Surrogate-model predictions

1. alpha-quartz silicon dioxide (space group P3$_{2}$21), K-Sn pair (KSi–SnSi): estimated HSE06 binding energy (positive if they attract) (Fermi level at mid-gap) 0.24 eV
2. wurtzite gallium(III) nitride, Ag-In pair (AgGa–InGa): ML-predicted HSE06 binding energy (positive if they attract) (Fermi level at the valence band's top) -0.02 eV
3. silicon (space group Fd-3m), migration of the Hf interstitial, diamond-cubic, +2 charge state: estimated HSE06 migration barrier 2.03 eV
4. 2H-tungsten diselenide (space group P6$_{3}$/mmc), Hf-Ti pair (HfW–TiW): ML-estimated HSE06 binding energy (positive if they attract) (Hf_W(0) + Ti_W(-1) → Hf_W–Ti_W(-1)) 0.21 eV
5. hafnium orthosilicate (space group I4$_{1}$/amd), C-N pair (CO–NO): ML-predicted HSE06 (remark: shallow levels aren't counted) transition level above valence band (+2/+1) 3.12 eV
6. 4H-silicon carbide, Te substitutional on Si adjacent to a vanadium substitutional on Si: ML-estimated HSE06 binding energy (positive if they attract) (Te_Si(+2) + vanadium_Si(+1) → Te_Si–vanadium_Si(+3)) -0.68 eV
7. monoclinic zirconium dioxide, Hf-Re pair (HfZr–ReZr): surrogate HSE06 (remark: shallow levels aren't counted) transition level above valence band (0/-1) 4.75 eV
8. alpha-Al2O3 (space group R-3c), Re on Al's site next to interstitial H: ML-estimated HSE06 (remark: shallow levels aren't counted) transition level above valence band (-2/-3) 8.06 eV
9. silicon nitride (space group P6$_{3}$/m), $\mathrm{V_{N}}$-mediated $\mathrm{C_{N}}$ diffusion, β-phase, +2 charge state: ML-estimated r2SCAN migration barrier 4 eV
10. diamond (carbon), vacancy-Cl pair ($\mathrm{V_{C}}$–$\mathrm{Cl_{i}}$): ML-estimated HSE06 binding energy (positive if they attract) (v_C(-1) + Cl_i(+1) → v_C–Cl_i(0)) 7.7 eV
11. zinc-blende gallium(III) arsenide (space group F-43m), Cu substitutional on Ga adjacent to a vanadium interstitial: ML-estimated HSE06 binding energy (positive if they attract) (between neutral defects) 2.4 eV
12. o-hafnia (space group Pca2$_{1}$), Cd-Si pair (CdHf–SiHf): ML-HSE06 (remark: shallow levels aren't counted) transition level above valence band (-2/-3) 5.33 eV